Machine-learning estimates, not calculations

| crystal | functional | work of separation W_sep [J/m²] |
|---|---|---|
| CsCl-type VTc(111) on top of cubic TiIr3(110) | estimated r2SCAN+rVV10 | 6.18 |
| cubic Cu3Au(111) on top of trigonal ZrTe2(0001) | estimated r2SCAN+rVV10 | 0.96 |